Surrogate-model predictions

ML-estimated r2SCAN+rVV10 predicts that bcc Nb(111) deposited on hexagonal YGa₂(0001) has a work of separation of 3.16 J/m². ML-estimated r2SCAN+rVV10 predicts that cubic AuZn(100) deposited on trigonal CaMg₂N₂(0001) (remark: this method failed a lab check: work of separation) has a work of separation of 1.47 J/m². ML-estimated r2SCAN+rVV10 gives monoclinic Ni₅Ge₃(100) deposited on cubic ZnS(110) (remark: this method failed a lab check: work of separation) a work of separation of 1.26 J/m². ML-estimated r2SCAN+rVV10 gives P-421c Pd4Se(100) on C2/c BiO2(100) (remark: this method failed a lab check: work of separation) a work of separation of 1.72 J/m².